Surrogate-model predictions:

monolayer SnO on TiSe2 / ML-r2SCAN+rVV10 with HSE06 band edges (remark: this method failed a lab check) / electron barrier height: 3.0 eV
monolayer MoSSe (S side down) on Td-WTe2 / ML-r2SCAN+rVV10 with HSE06 band edges (remark: this method failed a lab check) / electron barrier height: 0.3 eV
ML HfS2/Cu (100) / ML-r2SCAN+rVV10 with HSE06 band edges (remark: this method failed a lab check) / electron barrier height: 0.3 eV
ML phosphorene/Ru (0001) / ML-r2SCAN+rVV10 with HSE06 band edges (remark: this method failed a lab check) / electron barrier height: 0.5 eV
ML MoSSe (Se side down)/Ir (111) / ML-r2SCAN+rVV10 with HSE06 band edges (remark: this method failed a lab check) / electron barrier height: 1.0 eV
ML GeSe/Cd (10-10) / ML-r2SCAN+rVV10 with HSE06 band edges (remark: this method failed a lab check) / electron barrier height: 0.8 eV
ML antimonene/Zn (10-10) / ML-r2SCAN+rVV10 with HSE06 band edges (remark: this method failed a lab check) / electron barrier height: 0.8 eV
ML ZrS2/CoSi2 (110) / ML-r2SCAN+rVV10 with HSE06 band edges (remark: this method failed a lab check) / electron barrier height: 0.4 eV